Neural-network predictions for possibly hypothetical materials (not first-principles results)

We ran ML-DD-RSH-CAM on a palladium-on-barium substitution in barium tin oxide in Pm-3m (remark: further charges may be stable) and found that its E(-1/0) - E_VBM is 3.7 eV.
When an iron-on-carbon substitution in Al3BC in P63mc is calculated with ML-r²SCAN with HSE06 band edges (remark: further charges may be stable), the E(-1/0) - E_VBM is 0.6 eV.
When a calcium-on-lanthanum antisite in AgLa3Ca2Se4S3 in P3m1 is calculated with ML-HSE06 (remark: further charges may be stable), the E(-1/0) - E_VBM is 0.2 eV.
We ran ML-DD-RSH-CAM on a silver-on-nitrogen substitution in MoHf3N6 in Pnma (remark: further charges may be stable) and found that its E(-1/0) - E_VBM is 1.9 eV.
We ran ML-r²SCAN with HSE06 band edges on a vacancy on the sulfur sublattice in Ga6In4Ca5S12O8 in Fddd (remark: further charges may be stable) and found that its E(-1/0) - E_VBM is 2.8 eV.
When a vacancy on the rubidium sublattice in Pa2LiRb2Se6 in C2/m is calculated with ML-r²SCAN with HSE06 band edges (remark: further charges may be stable), the E(-1/0) - E_VBM is 0.5 eV.
We ran ML-r²SCAN with HSE06 band edges on N on O's site in K2S3O6 in Pnma (remark: further charges may be stable) and found that its E(-1/0) - E_VBM is 2.1 eV.
When a carbon-on-oxygen substitution in hafnium zirconate in P-1 is calculated with ML-r²SCAN with HSE06 band edges (remark: further charges may be stable), the E(-1/0) - E_VBM is 3.1 eV.
We ran ML-DD-RSH-CAM on a nitrogen-on-oxygen antisite in V4P6ON12 in I-43m (remark: further charges may be stable) and found that its E(-1/0) - E_VBM is 0.9 eV.
When a phosphorus-on-chromium substitution in magnesium chromate(VI) in Cmcm is calculated with ML-r²SCAN with HSE06 band edges (remark: further charges may be stable), the E(-1/0) - E_VBM is 1.9 eV.
We ran ML-r²SCAN with HSE06 band edges on Al on Si's site in Si7PbO16 in P-1 (remark: further charges may be stable) and found that its E(-1/0) - E_VBM is 1.8 eV.
When the hydrogen interstitial in AlBeCuSi2S7 in P31 is calculated with ML-DD-RSH-CAM (remark: further charges may be stable), the E(-1/0) - E_VBM is 2.3 eV.
We ran ML-r²SCAN with HSE06 band edges on the hydrogen interstitial in CuLaO2 in R-3m (remark: further charges may be stable) and found that its E(-1/0) - E_VBM is 2.4 eV.
When an arsenic-on-hafnium antisite in HfAsN3 in C2/m is calculated with ML-r²SCAN with HSE06 band edges (remark: further charges may be stable), the E(-1/0) - E_VBM is 1.4 eV.
We ran ML-DD-RSH-CAM on a vacancy on the fluorine sublattice in aluminum trifluoride in R-3c (remark: further charges may be stable) and found that its E(-1/0) - E_VBM is 9.3 eV.
When a beryllium-on-boron substitution in boron nitride in P42/mnm is calculated with ML-r²SCAN with HSE06 band edges (remark: further charges may be stable), the E(-1/0) - E_VBM is 0.8 eV.
When an arsenic-on-selenium substitution in Cd2Mg2Te3Se in C2 is calculated with ML-r²SCAN+rVV10 with HSE06 band edges (remark: further charges may be stable), the E(-1/0) - E_VBM is 0.7 eV.
We ran ML-HSE06 on a vacancy on the tellurium sublattice in MgTeO4 in C2 (remark: further charges may be stable) and found that its E(-1/0) - E_VBM is 2.4 eV.
We ran ML-HSE06 on an iron-on-aluminum substitution in Al4C2SeO in I-4 (remark: further charges may be stable) and found that its E(-1/0) - E_VBM is 1.7 eV.
We ran ML-r²SCAN with HSE06 band edges on interstitial titanium in TiMg2Se4 in Pnma (remark: further charges may be stable) and found that its E(-1/0) - E_VBM is 2.2 eV.
When a vacancy on the oxygen sublattice in Sn2NiO5 in P-1 is calculated with ML-HSE06 (remark: further charges may be stable), the E(-1/0) - E_VBM is 2.9 eV.
We ran ML-HSE06 on the copper interstitial in scandium carbodiimide in C2/m (remark: further charges may be stable) and found that its E(-1/0) - E_VBM is 2.8 eV.
When a lithium-on-zinc substitution in ZnK4As2 in R-3m is calculated with ML-r²SCAN+rVV10 with HSE06 band edges (remark: further charges may be stable), the E(-1/0) - E_VBM is 0.9 eV.
When a zirconium-on-antimony substitution in calcium metaantimonate in P-31m is calculated with ML-r²SCAN with HSE06 band edges (remark: further charges may be stable), the E(-1/0) - E_VBM is 1.7 eV.
We ran ML-r²SCAN with HSE06 band edges on a nitrogen-on-oxygen substitution in InY3O6 in R-3 (remark: further charges may be stable) and found that its E(-1/0) - E_VBM is 2.3 eV.
When V vacancy in HgV2O6 in C2/m is calculated with ML-HSE06 (remark: further charges may be stable), the E(-1/0) - E_VBM is 1.4 eV.
When a magnesium-on-gallium substitution in chalcopyrite AlGaN2 is calculated with ML-r²SCAN with HSE06 band edges (remark: further charges may be stable), the E(-1/0) - E_VBM is 0.8 eV.
We ran ML-r²SCAN with HSE06 band edges on a chromium-on-potassium substitution in SnSc2K2O6 in P-421m (remark: further charges may be stable) and found that its E(-1/0) - E_VBM is 4.3 eV.
We ran ML-HSE06 on a tantalum-on-tungsten substitution in W3K20Br6O16 in Cm (remark: further charges may be stable) and found that its E(-1/0) - E_VBM is 1.5 eV.
We ran ML-r²SCAN with HSE06 band edges on a magnesium-on-scandium substitution in orthorhombic scandium(III) molybdate (remark: further charges may be stable) and found that its E(-1/0) - E_VBM is 1.2 eV.
We ran ML-r²SCAN+rVV10 with HSE06 band edges on a vacancy on the chromium sublattice in CrCd2GdSe4 in P3121 (remark: further charges may be stable) and found that its E(-1/0) - E_VBM is 0.3 eV.
We ran ML-r²SCAN with HSE06 band edges on a vacancy on the arsenic sublattice in AlAsS in P21/c (remark: further charges may be stable) and found that its E(-1/0) - E_VBM is 1.0 eV.